Read every value below as a machine-learned estimate of what the stated method would give, not as a calculation or measurement. Some random noise has been added.

For a dopant-vacancy complex of composition Al3AsV in α-germanium, the overall cluster binding energy (all species neutral, positive when more stable than the fully separated parts) expected from estimated HSE06 is about 3.05 eV.
For reference, the estimated HSE06 interstitial trapping energy for germanium containing a single Cr interstitial attached to the Mg4V cluster (remark: all defects neutral) is 2.1 eV.
For Br on S's site next to Cu on Mo's site in 2H-MoS2 (P63/mmc), the estimated HSE06 binding energy (positive if they attract) (between neutral defects) is 1.9 eV.
We consider the C–Fe complex (C$_\text{i}$–Fe$_\text{i}$) in 2H-WSe$_{2}$, for which the estimated HSE06 E$_{b}$ for neutral pair from neutral constituents (energy cost of separating the pair) is 0.6 eV.
Entry for Pt on a lattice site adjacent to Ba on a lattice site (Pt_Si–Ba_Si) in Si (silicon): estimated HSE06 E_bind (neutral defects, positive if bound) = about 1.7 eV.
The table lists the estimated HSE06 binding energy of the added interstitial for an extra W atom between lattice sites bound to the vacancy-dopant cluster Mg2V in Si-I (remark: all defects neutral) as 2.8 eV.
For a Mn–Al defect pair (Mn_Si–Al_Si) in zinc-blende SiGe (ordered mixed crystal), we find the estimated HSE06 E_b (neutral defects, positive = bound) to be about 0.8 eV.
The binding energy (positive if they attract) (between neutral defects) for interstitial Ni next to interstitial Pd in zinc-blende SiGe (F-43m, an ordered alloy), according to estimated HSE06, is 0.62 eV.
In estimated r2SCAN, the interfacial segregation energy (energy at the preferred interface site, taking the semiconductor interior as zero) associated with the Os (hcp)/SiGe(001) heterointerface hosting the P_Si substitutional defect (remark: an idealized interface) is -1.20 eV.
